These calculated values have been blurred a little, so none is exact

polar orthorhombic HfO2, interstitial H immediately neighbouring a single N atom replacing O
functional: approximate HSE06
remark: the host may rearrange around N_O–H_i(+6); N_O–H_i(+6) may not be converged
thermodynamic charge transition level (+6/+4) from the valence band: 1.31 eV